Crystal & Space group & Case & Functional & VBM depth below vacuum [eV] \\
\hline
monoclinic NaC2O2 & P21/c & (012) facet, from the bulk band edges & ML-HSE & 6.31 \\
orthorhombic Ba5Ta2O10 & Cmc21 & (010) facet, from the bulk band edges & ML-r²SCAN & 3.79 \\
cubic ZnF2 & Pa-3 & (100) facet, from the bulk band edges & ML-HSE & 10.03 \\
orthorhombic Al2RuO5 & Pnnm & (010) facet, from the bulk band edges & ML-HSE & 7.95 \\
monoclinic AgMgInS3 & Cm & (100) facet, from the bulk band edges & ML-r2SCAN+rVV10 & 5.75 \\
Sr5As4P4 & P-62c & (10-12) surface, from the bulk band edges & ML-r²SCAN & 3.62 \\
rhombohedral Ca4Ga2As2S3 & R-3m & (0001) facet, from the bulk band edges & ML-HSE & 4.73 \\
Ba3(GaO3)P & P63/mmc & (11-24) surface, from the bulk band edges & ML-r²SCAN & 2.12 \\
Ni2MoPb2SeO10 & C2/m & (20-1) surface, from the bulk band edges & ML-r2SCAN+U & 6.26 \\
hexagonal Cd2O2 & P63/mmc & (10-11) facet, from the bulk band edges & ML-r²SCAN & 5.22 \\
cubic MnRh2Se4 & Fd-3m & (111) facet, from the bulk band edges & ML-r²SCAN & 5.07 \\
tetragonal Ge2Si2OS7 & I41/a & (110) facet, from the bulk band edges & ML-HSE & 7.36 \\
triclinic As2O3 & P-1 & (1-21) facet, from the bulk band edges & ML-r2SCAN+rVV10 & 6.08 \\
orthorhombic NaCuF3 & Cmcm & (130) facet, from the bulk band edges & ML-r2SCAN+U & 6.14 \\
monoclinic Si6H4Cl3AgN2O3 & P21/m & (100) facet, from the bulk band edges & ML-r2SCAN+rVV10 & 5.97 \\
monoclinic RbVP2S7 & C2 & (001) facet, from the bulk band edges & ML-r²SCAN & 4.64 \\